# Surrogate-model predictions (not simulated directly)

We ran ML-HSE06 on CuGeTaS in R3m, no. 160 and found that its static dielectric constant ε0 is 18.
We ran ML-r²SCAN on CdP4 in P21/c, no. 14 and found that its electron effective mass m* is 0.6 m₀.
We ran ML-r²SCAN+rVV10 with HSE06 band edges on Pm-3m Sr3BiN(110) on R-3c Al2O3(01-12), fit 2 and found that its valence band offset of the film with respect to the substrate is 4.8 eV.
When BaHf0.75Ti0.25O3/Sr0.5Ca0.5Sn0.25Ti0.75O3 on SrTiO3(001) is calculated with an ML model of a dielectric-dependent hybrid with spin–orbit coupling (remark: this method failed a lab check), the conduction band offset of the second layer with respect to the first layer is -0.5 eV.